These calculated values have been blurred a little, so none is exact

| Formula | Space group | Case | Theory | Remark | Result |
|---|---|---|---|---|---|
| hafnium zirconate (HfZrO4) | Pc, no. 7 | defect pair of a nitrogen-on-oxygen substitution and a carbon-on-oxygen substitution, an ordered alloy | approximate HSE06 hybrid DFT | a level of C_O–N_O may be missing | transition level above valence band (+3/+1) 2.97 eV |
| monoclinic hafnium(IV) oxide | P21/c, no. 14 | defect pair of a hafnium-site vacancy and a tin-on-hafnium substitution | approximate HSE06 hybrid DFT | the host may rearrange around Sn_Hf–v_Hf(-1); the host may rearrange around Sn_Hf–v_Hf(-2); Sn_Hf–v_Hf can rearrange into a lower defect | transition level above valence band (-1/-2) 2.35 eV |